| Crystal | Symmetry | Case | Theory | Remark | Result |
|---|---|---|---|---|---|
| Au2Ca5 | No. 15 | (22-1) surface | an ML model of the study of adsorption in HSE06 (starting from r2SCAN's structures) | - | energy of adsorption of OH from the Heyd–Scuseria–Ernzerhof (HSE06) functional -2.3 eV |
| tetragonal gadolinium molybdate | - | neutral V_Mo, molybdenum chemical potential at its upper limit | ML-DFT (r2SCAN) | - | defect formation energy 11.9 eV |
| CuNi2Al3P6O24 | No. 146 | - | ML-r2SCAN+U | - | predicted energy gap 0.2 eV |
| silver | No. 194 | dilute Si impurity | ML-DFT (r2SCAN) | - | heat of solution with respect to the pure elemental solute 0.8 eV |
| In2GeTe4 | C2/m | F on Te's site | ML-hybrid DFT (HSE06) | further charges may be stable | E(+/0) - E_VBM 0.4 eV |
| AgCo | No. 221 | (110) surface | ML-RPBE | - | RPBE ΔE_ads(*N) 0.2 eV |
| Pd5CaC3 | No. 1 | (111) surface | ML-DFT (r2SCAN) | - | hydrogen adsorption energy calculated with the r²SCAN functional -0.7 eV |
| GaP(110) (F-43m) deposited on MgAl2Se4(0001) (R-3m) | - | - | ML-r2SCAN+rVV10 with HSE06 band edges | - | VBO (film relative to the substrate) -0.3 eV |
| Ag13Cu27 | No. 1 | (001) surface | ML-RPBE | - | energy of adsorption of CH3 (GGA-RPBE) 1.1 eV |
| melt-quenched amorphous P–Hf–O–N (26.1 at.% P, 5.7 at.% Hf, 51.1 at.% O and 17 at.% N) | - | - | ML-r2SCAN with HSE06's shift | a learned potential made the glass; this method failed a lab check | predicted Tauc-plot optical bandgap 5.1 eV |
| Ge28H20Fe2N4O20Ba | P-1 | - | ML-r2SCAN+rVV10 | - | compression modulus 26 GPa |
| antifluorite beryllium carbide | - | (111) surface | ML-DFT (r2SCAN) | - | E_vac − E_VBM 3.5 eV |
| interface between Sb(0001) and Sc2O3(110) (bixbyite structure) | - | - | ML-r2SCAN+rVV10 with HSE06 band edges | - | electron Schottky barrier 3.2 eV |
| largely disordered GaBe in contact with HfO2, interfacial oxygen 7 nm⁻² | - | - | ML-DFT (r2SCAN) | a learned potential made the glass | unrelaxed interfacial separation energy per unit area 4.0 J/m² |
| GeNbSbO5 | P21 | - | ML-r2SCANh | - | predicted energy gap 2.1 eV |
| Hf3Ge(100) (P4_2/n)/CdCl2(0001) (R-3m) interface | - | - | ML-r2SCAN+rVV10 | this method failed a lab check | work of separation 1.3 J/m² |